Surrogate-model predictions

| formula | theory | remark | result |
|---|---|---|---|
| CdS(101̄0) [P6₃mc]/CaCd₂Sb₂(0001) [P3̄m1] interface | ML-estimated r2SCAN+rVV10 | - | work of separation (WoS) 0.64 J m⁻² |
| Fm-3m Ir(111) on C2/c Nb2O5(100) | ML-estimated r2SCAN+rVV10 | this method failed a lab check: work of separation | work of separation (WoS) 1.69 J m⁻² |
| Fm-3m LaBi(100) on P42/mnm FeF2(001) | ML-estimated r2SCAN+rVV10 | this method failed a lab check: work of separation | work of separation (WoS) 1.81 J m⁻² |
| P63mc BeO(11-20) on Pn-3m Ag2O(110) | ML-estimated r2SCAN+rVV10 | - | work of separation (WoS) 1.08 J m⁻² |
| Cmcm YSi(001) on P4/mmm TiAl(110) | ML-estimated r2SCAN+rVV10 | - | work of separation (WoS) 2.21 J m⁻² |
| Zn(0001) on a rock salt-structured KBr(110) substrate | ML-estimated r2SCAN+rVV10 | this method failed a lab check: a work of adhesion's change between two substrates | interfacial cleavage energy 0.33 J m⁻² |
| Ru(101̄0) [P6₃/mmc]/AgCl(100) [Fm3̄m] interface | ML-estimated r2SCAN+rVV10 | this method failed a lab check: work of separation | work of separation (WoS) 1.64 J m⁻² |
| ScRh₃(100) [Pm3̄m]/LuS(100) [Fm3̄m] interface | ML-estimated r2SCAN+rVV10 | - | work of separation (WoS) 3.45 J m⁻² |
| RuAl(111) [Pm3̄m]/SrSn₂As₂(0001) [R3̄m] interface | ML-estimated r2SCAN+rVV10 | - | work of separation (WoS) 3.43 J m⁻² |
| Ba₅Ta₄O₁₅(0001) [P3̄m1]/FeAs₂(001) [Pnnm] interface | ML-estimated r2SCAN+rVV10 | - | work of separation (WoS) 0.96 J m⁻² |
| LiPb(101̄1) [R3̄m]/LuS(100) [Fm3̄m] interface | ML-estimated r2SCAN+rVV10 | - | work of separation (WoS) 1 J m⁻² |
| MoP(101̄0) [P6̄m2]/PdCu₃(110) [Pm3̄m] interface | ML-estimated r2SCAN+rVV10 | - | work of separation (WoS) 2.96 J m⁻² |
| LaZn(110) [Pm3̄m]/SiTe₂(011̄1) [P3̄m1] interface | ML-estimated r2SCAN+rVV10 | - | work of separation (WoS) 2.01 J m⁻² |
| Rh(110) [Fm3̄m]/Si₃Ge(110) [P4̄m2] [diamond structure (100)] interface | ML-estimated r2SCAN+rVV10 | this method failed a lab check: work of separation | work of separation (WoS) 5.07 J m⁻² |
| MoP(101̄1) [P6̄m2]/TmMg(110) [Pm3̄m] interface | ML-estimated r2SCAN+rVV10 | - | work of separation (WoS) 3.39 J m⁻² |
| Pnma SrCaSi(001) on Pnnm FeP2(010) | ML-estimated r2SCAN+rVV10 | - | work of separation (WoS) 1.7 J m⁻² |
| Ba₂PbO₄(110) [I4/mmm]/HfSiO₄(100) [I4₁/amd] interface | ML-estimated r2SCAN+rVV10 | - | work of separation (WoS) 1.63 J m⁻² |
| CaZnF₄(112) [I4₁/a]/Ho₂O₂Se(0001) [P3̄m1] interface | ML-estimated r2SCAN+rVV10 | - | work of separation (WoS) 1.38 J m⁻² |
| P6/mmm VB2(10-11) on R-3m RbHoO2(10-11) | ML-estimated r2SCAN+rVV10 | this method failed a lab check: work of separation | work of separation (WoS) 0.61 J m⁻² |
| NbSe₃(001) [P2₁/m]/Ag(110) [Fm3̄m] interface | ML-estimated r2SCAN+rVV10 | - | work of separation (WoS) 1.1 J m⁻² |
| FeCo(110) [Pm3̄m]/Ti(0001) [P6₃/mmc] interface | ML-estimated r2SCAN+rVV10 | - | work of separation (WoS) 5.51 J m⁻² |
| CuPd(110) on a FeB-structured TiSi(210) substrate | ML-estimated r2SCAN+rVV10 | this method has passed no lab check, and failed one on pairs that react | interfacial cleavage energy 3.69 J m⁻² |
| Mg(0001) on La2SiO5(−101) (X1 oxyorthosilicate structure) | ML-estimated r2SCAN+rVV10 | this method failed a lab check: a work of adhesion's change between two substrates | interfacial cleavage energy 0.78 J m⁻² |
| Ni₃N(101̄1) [P6₃22]/SiS₂(100) [Ibam] interface | ML-estimated r2SCAN+rVV10 | this method failed a lab check: work of separation | work of separation (WoS) 1.32 J m⁻² |